Surrogate-model predictions

[surrogate r2SCAN+rVV10] TiGa3(101) (I4/mmm) on PtSe2(0001) (P-3m1): work of separation = 1.14 J m-2
[surrogate r2SCAN+rVV10] Fd-3m PrPt2(111) on P-3m1 HfTe2(0001): work of separation = 1.34 J m-2
[surrogate r2SCAN+rVV10] Cmc21 Ca3Ti2O7(100) on I-42m Ag2ZnSnS4(001): work of separation = 0.87 J m-2
[surrogate r2SCAN+rVV10] R-3m Sr3V2O8(01-12) on P21/m ZrSe3(001): work of separation = 0.32 J m-2
[surrogate r2SCAN+rVV10] HfMo2(110) (Fd-3m) on YB12(110) (Fm-3m): work of separation = 6.14 J m-2
[surrogate r2SCAN+rVV10] Nb5Se4(110) (I4/m) on AlO2H(100) (Pnma) (remark: this method failed a lab check: work of separation): work of separation = 0.42 J m-2
[surrogate r2SCAN+rVV10] Pd(111) (Fm-3m) on Ti3AlC(100) (Pm-3m): work of separation = 4.66 J m-2
[surrogate r2SCAN+rVV10] Fm-3m Li2S(110) on Fd-3m ZnAl2O4(110): work of separation = 1.33 J m-2
[surrogate r2SCAN+rVV10] NiSi2(110) (Fm-3m) on ZnSiAs2(110) (I-42d) (remark: this method failed a lab check: work of separation): work of separation = 1.53 J m-2
[surrogate r2SCAN+rVV10] TiC(100) (Fm-3m) on MnBi(10-10) (P63/mmc): work of separation = 1.17 J m-2
[surrogate r2SCAN+rVV10] Ag(001) on LaScO3(100) (orthorhombic perovskite structure) (remark: this method failed a lab check: a work of adhesion's change between two substrates): work of separation = 0.93 J m-2
[surrogate r2SCAN+rVV10] AgMg(110) on Ta-ended Ta2N(10−11) (ε-Fe2N structure) (remark: this method has passed no lab check, and failed one on pairs that react): work of separation = 2.95 J m-2
[surrogate r2SCAN+rVV10] Cu(001) on MoB2(10−14) (rhombohedral MoB2 structure) (remark: this method has passed no lab check, and failed one on pairs that react): work of separation = 3.19 J m-2
[surrogate r2SCAN+rVV10] Pa-3 CuS2(110) on Fd-3m Ge(100) (remark: this method failed a lab check: work of separation): work of separation = 1.25 J m-2
[surrogate r2SCAN+rVV10] Ni3S2(10-11) (R32) on Ta3N5(001) (Cmcm) (remark: this method failed a lab check: work of separation): work of separation = 1.11 J m-2
[surrogate r2SCAN+rVV10] Ni(111) (Fm-3m) on Ti2O3(11-20) (R-3c): work of separation = 2.51 J m-2
[surrogate r2SCAN+rVV10] P4/mmm FePd(001) on Im-3m Nb(110): work of separation = 4.85 J m-2
[surrogate r2SCAN+rVV10] V3B2(201) (P4/mbm) on TaN(10-10) (P-6m2): work of separation = 3.52 J m-2
[surrogate r2SCAN+rVV10] Sn(101) (I41/amd) on NiSi2(111) (Fm-3m): work of separation = 1.38 J m-2
[surrogate r2SCAN+rVV10] PtSe2(0001) (P-3m1) on SrS(100) (Fm-3m) (remark: this method failed a lab check: work of separation): work of separation = 0.4 J m-2
[surrogate r2SCAN+rVV10] AlAs(110) (F-43m) on Sr2TiO4(110) (I4/mmm): work of separation = 1.22 J m-2
[surrogate r2SCAN+rVV10] Ti(10-10) (P63/mmc) on ZrH2(101) (I4/mmm): work of separation = 3.17 J m-2
[surrogate r2SCAN+rVV10] Mg3P2O8(011) (P21/c) on AlN(11-20) (P63mc): work of separation = 0.99 J m-2
[surrogate r2SCAN+rVV10] MgAu(110) (Pm-3m) on Fe4N(100) (Pm-3m): work of separation = 2.73 J m-2